{"formula": "ZrSn2", "sg": "Pnnm", "xc": "ML-r2SCAN", "cohesive energy per atom [eV/atom]": 4.45}
{"formula": "TiNiSn3Te8Au6", "sg": "P63mc, hexagonal", "xc": "ML-r2SCAN+rVV10", "cohesive energy per atom [eV/atom]": 3.51}
{"formula": "La-Zn-In-Rh compound La9Zn8In4Rh", "sg": "C2/m, monoclinic", "xc": "ML-r2SCAN", "cohesive energy per atom [eV/atom]": 3.33}
{"formula": "Nb-Mn-Co-Ru compound NbMnCoRu", "sg": "F-43m, cubic", "xc": "ML-r2SCAN", "cohesive energy per atom [eV/atom]": 5.40}
{"formula": "Sr-Be-Lu compound Sr4Be4Lu19", "sg": "R3c, rhombohedral", "xc": "ML-r2SCAN", "cohesive energy per atom [eV/atom]": 3.90}
{"formula": "SrIrRu", "sg": "Imma", "xc": "ML-r2SCAN", "cohesive energy per atom [eV/atom]": 5.14}
{"formula": "Sr-U-Zn-Ni compound SrU2Zn3Ni2", "sg": "P4, tetragonal", "xc": "ML-r2SCAN", "cohesive energy per atom [eV/atom]": 3.44}
{"formula": "La4Hf2Al4Ni3Pt11", "sg": "P4mm, tetragonal", "xc": "ML-r2SCAN", "cohesive energy per atom [eV/atom]": 6.03}
{"formula": "Na-Al-In compound NaAl2In2", "sg": "I4/mmm, tetragonal", "xc": "ML-r2SCAN", "cohesive energy per atom [eV/atom]": 2.65}
{"formula": "BaPu6In12", "sg": "R-3m", "xc": "ML-r2SCAN", "cohesive energy per atom [eV/atom]": 3.09}
{"formula": "sodium cadmium aluminum sulfide (NaCd2AlS4)", "sg": "I-42m, tetragonal", "xc": "ML-r2SCAN", "cohesive energy per atom [eV/atom]": 3.38}
{"formula": "AgPO2F2", "sg": "Cmmm, orthorhombic", "xc": "ML-r2SCAN", "cohesive energy per atom [eV/atom]": 4.25}
{"formula": "Cu-Au-Sn compound Cu2Au6Sn", "sg": "C2/m, monoclinic", "xc": "ML-r2SCAN", "cohesive energy per atom [eV/atom]": 3.50}
{"formula": "Sr2Se3O8", "sg": "C2/m", "xc": "ML-r2SCAN", "cohesive energy per atom [eV/atom]": 4.28}
{"formula": "Fe3ZnSi2", "sg": "P-421m", "xc": "ML-r2SCAN", "cohesive energy per atom [eV/atom]": 4.25}
{"formula": "Ba-Ti-Rh compound Ba4TiRh5", "sg": "P4/mmm, tetragonal", "xc": "ML-r2SCAN", "cohesive energy per atom [eV/atom]": 4.28}
{"formula": "radium technetium fluoride (Ra2TcF8)", "sg": "C2/m, monoclinic", "xc": "ML-r2SCAN", "cohesive energy per atom [eV/atom]": 4.91}
{"formula": "TiV2Ge6", "sg": "C222", "xc": "ML-r2SCAN", "cohesive energy per atom [eV/atom]": 4.35}
{"formula": "Zr-Ni-Zn compound Zr2NiZn6", "sg": "P-3m1, trigonal", "xc": "ML-r2SCAN", "cohesive energy per atom [eV/atom]": 3.00}
{"formula": "magnesium titanium nitride (MgTiN2)", "sg": "Pna21, orthorhombic", "xc": "ML-r2SCAN", "cohesive energy per atom [eV/atom]": 5.48}
{"formula": "lithium selenide (LiSe3)", "sg": "I4/mmm, tetragonal", "xc": "ML-r2SCAN", "cohesive energy per atom [eV/atom]": 2.66}
{"formula": "niobium rhodium telluride (Nb4Rh2Te13)", "sg": "C2/m, monoclinic", "xc": "ML-r2SCAN+rVV10", "cohesive energy per atom [eV/atom]": 4.23}
{"formula": "Cu3NSe", "sg": "Pm-3m, cubic", "xc": "ML-r2SCAN", "cohesive energy per atom [eV/atom]": 3.58}
{"formula": "ScTi2CN4", "sg": "P2/m, monoclinic", "xc": "ML-r2SCAN", "cohesive energy per atom [eV/atom]": 6.35}
{"formula": "CuGeAsTe", "sg": "Pmn21, orthorhombic", "xc": "ML-r2SCAN+rVV10", "cohesive energy per atom [eV/atom]": 3.46}
{"formula": "Y-Mg-Ga compound YMg2Ga", "sg": "Cmcm, orthorhombic", "xc": "ML-r2SCAN", "cohesive energy per atom [eV/atom]": 2.95}
{"formula": "La-Sc-In-Au compound La7Sc2In6Au2", "sg": "F-43m, cubic", "xc": "ML-r2SCAN", "cohesive energy per atom [eV/atom]": 3.98}
{"formula": "Al-V-Fe-Mo compound Al4V4Fe3Mo3", "sg": "R-3m, rhombohedral", "xc": "ML-r2SCAN", "cohesive energy per atom [eV/atom]": 4.76}
{"formula": "V-Sn compound V4Sn3", "sg": "P-3m1, trigonal", "xc": "ML-r2SCAN", "cohesive energy per atom [eV/atom]": 4.14}
{"formula": "K2CeI2Cl4", "sg": "C2/m, monoclinic", "xc": "ML-r2SCAN+rVV10", "cohesive energy per atom [eV/atom]": 3.64}
{"formula": "copper cadmium bromide (CuCdBr4)", "sg": "C2/c, monoclinic", "xc": "ML-r2SCAN+rVV10", "cohesive energy per atom [eV/atom]": 2.53}
{"formula": "GaPd3La2", "sg": "P4/mmm", "xc": "ML-r2SCAN", "cohesive energy per atom [eV/atom]": 4.69}